Q: What does ML-r2SCAN+rVV10 give for a neutral Sb vacancy in SbSiSe3 (R-3) (Sb-rich)?
A: The E_form is 0.84 eV.